Machine-learning estimates, not calculations

## film of bcc Ta(110) on rhombohedral Pd20Te7(11-20)
ML-estimated r2SCAN+rVV10 results
work of interfacial separation: 4.1 J/m^2